{"formula": "junction between β-Al1.25In0.25Ga0.5O3 and β-In0.25Ga1.75O3 on a (010) β-Al0.25Ga1.75O3 substrate", "xc": "an ML model of a dielectric-dependent hybrid + spin-orbit coupling", "remark": "this method failed a lab check", "conduction band offset (β-In0.25Ga1.75O3 relative to β-Al1.25In0.25Ga0.5O3) [eV]": -0.99}
{"formula": "O15 Ra5 Ta4", "sg": "Ccce", "xc": "ML-DFT-r2SCAN", "static relative permittivity": 44.3}